Surrogate-model predictions

GaSb (space group F-43m), Pt migration by the interstitial mechanism, zinc-blende, charge +2 by ML-r2SCAN => migration barrier 0.77 eV
baddeleyite-type hafnium dioxide, Mn_Hf-N_O complex by surrogate HSE06 (remark: shallow levels aren't counted) => transition level above valence band (+2/+1) 2.04 eV
α-quartz SiO2 (space group P3221), Sr on Si's site next to Zr on Si's site by ML-estimated HSE06 => binding energy (positive if they attract) (Sr_Si(+1) + Zr_Si(0) → Sr_Si–Zr_Si(+1)) 0.79 eV
tetragonal strontium titanium oxide (space group I4/mcm, no. 140), C_O-Tiᵢ complex by estimated HSE06 (remark: shallow levels aren't counted) => transition level above valence band (+1/0) 3.19 eV
wurtzite aluminium nitride, Fe_Al-Nb_Al complex by surrogate HSE06 => binding energy (positive if they attract) (Fe_Al(-1) + Nb_Al(-1) → Fe_Al–Nb_Al(-2)) 0.31 eV
diamond-cubic germanium (space group Fd-3m, no. 227), Bi_Ge-Cᵢ complex by ML-estimated HSE06 (remark: shallow levels aren't counted) => transition level above valence band (0/-1) 0.63 eV
carbon (space group Fd-3m, no. 227), interstitial strontium (Srᵢ) diffusion, diamond-cubic, charge state +2 by estimated r2SCAN => migration barrier 3.1 eV
gallia (space group C2/m, no. 12), interstitial germanium (Geᵢ) diffusion, β-phase, charge state 0 by ML-estimated r2SCAN => migration barrier 0.58 eV
zinc-blende GaAs (space group F-43m), Al on Ga's site next to interstitial As by ML-estimated HSE06 (remark: shallow levels aren't counted) => transition level above valence band (0/-1) 0.86 eV
rutile SnO2 (space group P42/mnm), F on O's site next to interstitial Cr by surrogate HSE06 => binding energy (positive if they attract) (between neutral defects) 0.25 eV
zirconium oxide (space group P4₂/nmc, no. 137), interstitial tungsten (Wᵢ) diffusion, tetragonal, charge state +6 by ML-estimated HSE06 => migration barrier 3.27 eV
4H-carborundum (space group P6₃mc, no. 186), B_Si-Te_Si complex by ML-estimated HSE06 => binding energy (positive if they attract) (Fermi level at the conduction band's bottom) 0.41 eV
wurtzite zinc(II) oxide (space group P6₃mc, no. 186), Al_Zn-Ge_Zn complex by ML-estimated HSE06 => binding energy (positive if they attract) (Fermi level at mid-gap) -0.97 eV
θ-aluminium oxide, B_Al-P_O complex by ML-estimated HSE06 (remark: shallow levels aren't counted) => transition level above valence band (+1/0) 2.69 eV
ordered Hf₀.₅Zr₀.₅O₂ (space group Pc, no. 7), Ti_Zr-Liᵢ complex, alloy in an ordered configuration by ML-HSE06 => binding energy (positive if they attract) (between neutral defects) 2.09 eV
zinc-blende cadmium(II) telluride (space group F-43m, no. 216), Ag_Cd-v_Cd complex by ML-estimated HSE06 => binding energy (positive if they attract) (Ag_Cd(-1) + v_Cd(0) → Ag_Cd–v_Cd(-1)) 0.22 eV